Estimates, from a fitted model

Each compound, then its ML-estimated formation enthalpy [eV atom⁻¹]
Zn2C | 0.15
Mo0.3W0.7Te2 | -0.18
BiCs | -0.49
Rb5RuF9 | -2.76
FeI3 | -0.30
O6PbTi2 | -2.50
EuBr3 [P63/m, No. 176] | -2.04
AsCuF7 | -2.09
Bi2EuPt2 | -0.68
Al6Ba3Si2O16 | -3.44
Rb2SeS4 | -0.71
VAlO4 [Cmcm, No. 63] | -2.81
PrCs2O4 | -2.23
La3Ge2 | -0.85
KBI4 | -0.65
NdNaH4 [P-6, No. 174] | -0.50
Lu3Si2 | -0.86
Al4Sr3O9 | -3.41
Ga2NiBa | -0.49
AgIn | -0.07
Fe2PdO4 | -1.42
W3Cu2O8 | -1.74
CuI2 | -0.23
Ge0.5TePb0.5 | -0.28